Surrogate-model predictions

cubic ZrRh₃(110) covered by pyrite CuS₂(100) / ML-predicted r2SCAN+rVV10 / interfacial work of separation: 3.14 J/m^2
Im-3m Cr(110) on C2/m ZnV2O6(001) / ML-predicted r2SCAN+rVV10 (remark: this method failed a lab check: work of separation) / interfacial work of separation: 3.17 J/m^2
orthorhombic InS(010) covered by cubic SrF₂(111) / ML-predicted r2SCAN+rVV10 / interfacial work of separation: 0.33 J/m^2
tetragonal CoPt(001) covered by trigonal PtSe₂(0001) / ML-predicted r2SCAN+rVV10 / interfacial work of separation: 1.93 J/m^2
antifluorite Na₂O(111) covered by orthorhombic HfTe₅(010) / ML-predicted r2SCAN+rVV10 (remark: this method failed a lab check: work of separation) / interfacial work of separation: 0.28 J/m^2
Pnma SrRuO3(100) on Pnma Sb2S3(100) / ML-predicted r2SCAN+rVV10 (remark: this method failed a lab check: work of separation) / interfacial work of separation: 1.06 J/m^2
F-43m ZnTe(111)B on R-3m Bi2Te2Se(0001) / ML-predicted r2SCAN+rVV10 / interfacial work of separation: 0.28 J/m^2
monoclinic MoTe₂(001) covered by α-Ti₃AlC₂(0001) / ML-predicted r2SCAN+rVV10 / interfacial work of separation: 2.26 J/m^2
rhombohedral Bi₃Se₄(0001) covered by tetragonal TaAs(103) / ML-predicted r2SCAN+rVV10 / interfacial work of separation: 0.71 J/m^2
orthorhombic Zr₃AlN(001) covered by body-centered cubic Ta(110) / ML-predicted r2SCAN+rVV10 / interfacial work of separation: 3.68 J/m^2
rhombohedral YOF(011̄2) covered by cubic AuZn(111) / ML-predicted r2SCAN+rVV10 (remark: this method failed a lab check: work of separation) / interfacial work of separation: 0.82 J/m^2
tetragonal PbClF(001) covered by D0a Cu₃Al(021) / ML-predicted r2SCAN+rVV10 (remark: this method failed a lab check: work of separation) / interfacial work of separation: 0.46 J/m^2
delafossite PtCoO₂(0001) covered by rhombohedral LiPb(112̄0) / ML-predicted r2SCAN+rVV10 / interfacial work of separation: 3.68 J/m^2
orthorhombic ZnAs(001) covered by rhombohedral SrSn₂As₂(0001) / ML-predicted r2SCAN+rVV10 (remark: this method failed a lab check: work of separation) / interfacial work of separation: 0.51 J/m^2
Pm-3m FeRh(100) on F-43m InSb(100) / ML-predicted r2SCAN+rVV10 (remark: this method failed a lab check: work of separation) / interfacial work of separation: 2.64 J/m^2
cubic CsCl(110) covered by tetragonal MgSiAs₂(101) / ML-predicted r2SCAN+rVV10 / interfacial work of separation: 0.52 J/m^2
palmierite-type Ba₃P₂O₈(0001) covered by orthorhombic FeSe₂(010) / ML-predicted r2SCAN+rVV10 / interfacial work of separation: 0.32 J/m^2
cubic TiPtSn(110) covered by monoclinic CuAl(112̄) / ML-predicted r2SCAN+rVV10 (remark: this method failed a lab check: work of separation) / interfacial work of separation: 2.84 J/m^2
cubic BaO(100) covered by tetragonal TiSb₂(112) / ML-predicted r2SCAN+rVV10 (remark: this method failed a lab check: work of separation) / interfacial work of separation: 0.94 J/m^2
Fm-3m Al(110) on I-42d ZnGeP2(101) / ML-predicted r2SCAN+rVV10 (remark: this method failed a lab check: work of separation) / interfacial work of separation: 1.38 J/m^2
C2/m Gd3BiO3(100) on Fd-3m Ge(110) / ML-predicted r2SCAN+rVV10 / interfacial work of separation: 1.34 J/m^2
B2 ThTe(110) covered by tetragonal CoPt(001) / ML-predicted r2SCAN+rVV10 / interfacial work of separation: 3.57 J/m^2
orthorhombic ZnAs(010) covered by tetragonal Zr₃GeO₈(101) / ML-predicted r2SCAN+rVV10 / interfacial work of separation: 1.18 J/m^2
cubic BeSe(110) covered by hexagonal LaCu₂(101̄1) / ML-predicted r2SCAN+rVV10 (remark: this method failed a lab check: work of separation) / interfacial work of separation: 1.06 J/m^2
Pnma NiSi(111) on P-6m2 MoC(10-10) / ML-predicted r2SCAN+rVV10 / interfacial work of separation: 3.78 J/m^2
rhombohedral RbLuO₂(101̄4) covered by C49 ZrSi₂(021) / ML-predicted r2SCAN+rVV10 (remark: this method failed a lab check: work of separation) / interfacial work of separation: 0.67 J/m^2
rhombohedral CuInO₂(011̄2) covered by hexagonal Mo₂GaC(101̄0) / ML-predicted r2SCAN+rVV10 (remark: this method failed a lab check: work of separation) / interfacial work of separation: 1.05 J/m^2
tetragonal KAgO(110) covered by orthorhombic K₂S₃(100) / ML-predicted r2SCAN+rVV10 / interfacial work of separation: 0.26 J/m^2
orthorhombic Rb₂PtS₂(001) covered by tetragonal SnO(001) / ML-predicted r2SCAN+rVV10 / interfacial work of separation: 0.29 J/m^2
monoclinic As₂Se₃(010) covered by orthorhombic FeP₂(101) / ML-predicted r2SCAN+rVV10 / interfacial work of separation: 0.65 J/m^2
hexagonal MoS₂(0001) covered by cubic YMg(100) / ML-predicted r2SCAN+rVV10 (remark: this method failed a lab check: work of separation) / interfacial work of separation: 1.75 J/m^2
cubic ZrIr₃(100) covered by hcp Er(101̄0) / ML-predicted r2SCAN+rVV10 / interfacial work of separation: 4.91 J/m^2